Source of all values: a machine-learned model estimating the named method's output, not calculations or measurements. Some random noise has been added.

The ML-estimated r2SCAN prediction for the best-site segregation energy (interface minus semiconductor interior) of In on a host lattice site at the plane of contact between Gd3Si5 and SiGe(110) (remark: an idealized interface) is about -1.1 eV.
ML-estimated HSE06 interstitial trapping energy (energy before capture minus energy after, neutral charge states throughout) for one Au atom in an interstitial position attached to a vacancy decorated with three Sn on adjacent substitutional sites in Si (Fd-3m): about 3.77 eV.
In this work, the defect binding energy (pair and separate parts all uncharged, positive means bound) for the Ru_Si substitutional defect immediately neighbouring Pt on the Ge sublattice in SiGe (F-43m) at the ML-estimated HSE06 level is 0.1 eV.
For an interstitial Ni atom immediately neighbouring Mg substituting for Si in silicon, the neutral-pair binding energy (positive when the pair is more stable than its separate neutral parts) at the ML-estimated HSE06 level of theory is 1.9 eV.
For B at a site normally held by Si sitting between the Pd film and the Si(111) surface (remark: an idealized interface), the interface segregation energy expected from ML-estimated r2SCAN is -0.1 eV.
System: the Cr interstitial adjacent to one Ge atom in place of a host Si atom in β-Si3N4; functional: ML-estimated HSE06; binding energy (energy released when two neutral defects form a neutral pair): 1.0 eV.
According to ML-estimated r2SCAN, the bulk-to-interface segregation energy for Bi on a host lattice site at the plane of contact between Li and Si(001) (remark: an idealized interface) equals about -0.9 eV.
Note that the ML-estimated r2SCAN bulk-to-interface transfer energy (dopant energy at the best interface site minus that in the semiconductor) for one Ge atom in place of a host Si atom at the boundary between Si(001) and a film of Pt2Ge (remark: an idealized interface) is 0.07 eV.
Note that the ML-estimated r2SCAN relaxed work of separation for the Cr(110)-on-ZrO2(111) (baddeleyite structure) interface carrying Cl impurities at 6.1e14 cm⁻² (remark: not checked against measurements) is about 0.14 J/m².
At the ML-estimated HSE06 level, the neutral binding energy (referenced to the two isolated neutral defects, positive if pairing is favoured) for a single Sc interstitial and a single Ag interstitial in adjacent positions in the rutile GeO2 lattice is 0.36 eV.
